Crystal  Method  Remark  Estimated Tauc gap [eV]
a-Hf0.75Al0.25O1.411N0.31  ML-r2SCAN with HSE06's shift  a learned potential made the glass; this method failed a lab check  4.16
amorphous 81.7SiO2·18.3La2O3  ML-r2SCAN with HSE06's shift  a learned potential made the glass; this method failed a lab check  6.53
a-Ge23As22Sb33S22  ML-r2SCAN with HSE06's shift  a learned potential made the glass; this method failed a lab check  0.41
a-Ge9Sb8Se83  ML-r2SCAN with HSE06's shift  a learned potential made the glass; this method failed a lab check  1.48
amorphous Zr57Hf43 oxynitride with 34% N  ML-r2SCAN with HSE06's shift  a learned potential made the glass; this method failed a lab check  3.35
amorphous 77.8SnO2·11.1Al2O3·11.1BaO  ML-r2SCAN with HSE06's shift  a learned potential made the glass; this method failed a lab check  2.75
amorphous Al90Ti6Y4 oxide  ML-r2SCAN with HSE06's shift  a learned potential made the glass; this method failed a lab check  4.39
a-(BaO)0.974(In2O3)0.026  ML-r2SCAN with HSE06's shift  a learned potential made the glass; this method failed a lab check  3.39
a-Ge4Si29Te67  ML-r2SCAN with HSE06's shift  a learned potential made the glass; this method failed a lab check  1.08
amorphous 79.5ZrO2·20.5Y2O3  ML-r2SCAN with HSE06's shift  a learned potential made the glass; this method failed a lab check  5.19
a-B28Se72  ML-r2SCAN with HSE06's shift  a learned potential made the glass; this method failed a lab check  2.04
amorphous Ge14As54Te32  ML-r2SCAN with HSE06's shift  a learned potential made the glass; this method failed a lab check  0.69